Surrogate-model predictions

Task: estimate the estimated r²SCAN+rVV10 result for the rhombohedral PdCoO₂ (011̄2)/cubic Mo₃Ga (110) interface.
Answer: W_sep 3.15 J/m^2

Task: estimate the estimated r²SCAN+rVV10 result for the tetragonal CoF₂ (110)/rhombohedral CuInO₂ (011̄2) interface.
Answer: W_sep 0.78 J/m^2

Q: What does estimated r²SCAN+rVV10 give for P6/mmm CoSn(0001) on P63/mmc Er(0001)?
A: The W_sep is 3.71 J/m^2.

Task: estimate the estimated r²SCAN+rVV10 result for the cubic Mo (100)/tetragonal Cr₅B₃ (101) interface.
Answer: W_sep 5.84 J/m^2